* CaIn2CoPd in P-3m1, trigonal: ML-DFT (r2SCAN) interband ε2 (0.5 eV) 57
* MnFeMg6 in P4/mmm: ML-DFT (r2SCAN) interband ε2 (0.5 eV) 62
* Zr3Co6Si5 in Pmmn: ML-DFT (r2SCAN) interband ε2 (0.5 eV) 43.5
* Mg3Pt2Sn in P4/mmm: ML-DFT (r2SCAN) interband ε2 (0.5 eV) 79